## amorphous Si0.93Zr0.07O1.83N0.12
ML-r²SCAN+rVV10 results
remark: a learned potential made the glass
E: 76 GPa

## amorphous (In2O3)0.664(SnO2)0.182(La2O3)0.091(B2O3)0.064
ML-r²SCAN+rVV10 results
remark: a learned potential made the glass
E: 103 GPa

## amorphous Sn47Mg30Mo23 oxide
ML-r²SCAN+rVV10 results
remark: a learned potential made the glass
E: 102 GPa

## amorphous Si14Te43S43 (at.%)
ML-r²SCAN+rVV10 results
remark: a learned potential made the glass
E: 16.1 GPa